Machine-learned estimates follow: all values approximate what the named method would give, and none is a calculation or measurement. Some random noise has been added.

ML-predicted r²SCAN | one Mg atom in place of a host Si atom placed at the Ta5Si3-on-SiGe(001) interface (remark: an idealized interface) | bulk-to-interface segregation energy | about -2.1 eV
Question: For the Au interstitial at the interface that Si(001) forms with Y0.8Sr0.2O1.4 (remark: an idealized interface; a learned potential made the glass), what is the segregation energy (minimum dopant energy over interface sites minus its energy within the semiconductor) in ML-predicted r²SCAN? Answer: -1.61 eV.
The ML-predicted r²SCAN data give the interface segregation energy (lowest-energy interface site minus semiconductor bulk site) for the Al_i defect at the plane of contact between AuCu and Si(001) (remark: an idealized interface) as -2.2 eV.
ML-predicted r²SCAN predicts the dopant segregation energy for an extra Cu atom between lattice sites at the PdCu/Ge(001) interface (remark: an idealized interface) to be -1.55 eV.
Based on ML-predicted r²SCAN, the segregation energy for substitutional As on the Si site at the boundary between Si(111) and a film of TiN (rock salt) (remark: an idealized interface) is estimated at about -1.09 eV.
Here the segregation energy (best interface site versus semiconductor bulk, negative values favour pile-up) for the Mo interstitial at the interface of Si(110) with an overlayer of HfGe2 (remark: an idealized interface) is given by ML-predicted r²SCAN as about -1.6 eV.
Question: For one Al atom in an interstitial position at the AuCu (relaxed from COD 9004223)/Si(001) interface (remark: an idealized interface), what is the segregation energy per atom (most stable interface position minus a position inside the semiconductor) in ML-predicted r²SCAN? Answer: -2.3 eV.
ML-predicted r²SCAN puts the interface segregation energy for a single Ru interstitial at the buried interface of Hf5Ge3 (Mn5Si3 type)-covered Si(111) (remark: an idealized interface) at about -2.7 eV.
[ML-predicted r²SCAN] The dopant segregation energy (positive if the dopant prefers the semiconductor interior to every interface site) for a single Te atom replacing Si sitting between the Sn film and the Si(110) surface (remark: an idealized interface) is -1.5 eV.
Our ML-predicted r²SCAN estimate of the energy of segregation (dopant at the optimal interface site minus dopant in the semiconductor) for the Se_Si substitutional defect at the junction of Hf5Ge3 and Si(111) (remark: an idealized interface) is about -2.0 eV.
When Ga at a site normally held by Ge at the interface of TiO2 on Ge(001) (remark: an idealized interface; a learned potential made the glass) is treated with ML-predicted r²SCAN, the segregation energy per atom (most stable interface position minus a position inside the semiconductor) is -0.46 eV.
ML-predicted r²SCAN predicts the best-site segregation energy for one Cl atom in an interstitial position at an interface site in the VGe2/SiGe(001) stack (remark: an idealized interface) to be about -3.8 eV.
ML-predicted r²SCAN puts the best-site segregation energy for the Ni3Ge (Cu3Au type)/Si(001) interface with In at a site normally held by Si (remark: an idealized interface) at -1.6 eV.
The ML-predicted r²SCAN functional places the segregation energy (best interface site versus semiconductor bulk, negative values favour pile-up) for Ni at an interstitial site at the PrYO3/Ge(001) interface (remark: an idealized interface; a learned potential made the glass) at -0.6 eV.
